ML-r2SCAN+U predicts that KPbCr2F9 (space group Pnma) has an energy offset ΔE to the next same-spin valence band of 0.000 eV. ML-r2SCAN+U+rVV10 predicts that LiAgNpBr6 (space group P-31c, No. 163) has an energy offset ΔE to the next same-spin valence band of 0.000 eV. ML-r2SCAN gives HgMnO2 (space group R-3m, No. 166) an energy offset ΔE to the next same-spin valence band of 0.216 eV. ML-r2SCAN predicts that Mg3VSe4 (space group I-42m, No. 121) has an energy offset ΔE to the next same-spin valence band of 0.008 eV.